Machine-learning estimates, not calculations

{"formula": "cubic TiC(100) on top of rhombohedral Ni3Se2(10-11)", "xc": "ML-predicted r2SCAN+rVV10", "work of separation W_sep [J/m2]": 1.41}
{"formula": "cubic BaS(100) on top of trigonal SrZn2P2(10-11)", "xc": "ML-predicted r2SCAN+rVV10", "work of separation W_sep [J/m2]": 0.47}
{"formula": "rhombohedral ZrCl2(0001) on top of rhombohedral CaPtF6(01-12)", "xc": "ML-predicted r2SCAN+rVV10", "work of separation W_sep [J/m2]": 0.33}
{"formula": "orthorhombic CuSe2(101) on top of W(100) (Im-3m)", "xc": "ML-predicted r2SCAN+rVV10", "work of separation W_sep [J/m2]": 4.64}
{"formula": "MoN-terminated δ-MoN-structured MoN(11−20) with a Pt(001) overlayer", "xc": "ML-predicted r2SCAN+rVV10", "remark": "this method has passed no lab check, and failed one on pairs that react", "work of separation W_sep [J/m2]": 4.18}
{"formula": "tetragonal AgInSe2(110) on top of tetragonal Cu2HgSiTe4(110)", "xc": "ML-predicted r2SCAN+rVV10", "work of separation W_sep [J/m2]": 0.68}
{"formula": "hexagonal InGaO3(10-12) on top of cubic CdF2(111)", "xc": "ML-predicted r2SCAN+rVV10", "work of separation W_sep [J/m2]": 1.32}
{"formula": "cubic Rh(111) on top of orthorhombic ZrTe5(010)", "xc": "ML-predicted r2SCAN+rVV10", "work of separation W_sep [J/m2]": 1.39}
{"formula": "orthorhombic CaAg(010) on top of cubic Li2AgSb(110)", "xc": "ML-predicted r2SCAN+rVV10", "remark": "this method failed a lab check: work of separation", "work of separation W_sep [J/m2]": 1.13}
{"formula": "cubic PbSe(100) on top of tetragonal Ba2ZnN2(001)", "xc": "ML-predicted r2SCAN+rVV10", "work of separation W_sep [J/m2]": 1}
{"formula": "orthorhombic YGe3(010) on top of tetragonal ZnAl2Se4(100)", "xc": "ML-predicted r2SCAN+rVV10", "remark": "this method failed a lab check: work of separation", "work of separation W_sep [J/m2]": 1.38}
{"formula": "tetragonal V3B2(100) on top of cubic Cr(100)", "xc": "ML-predicted r2SCAN+rVV10", "work of separation W_sep [J/m2]": 4.92}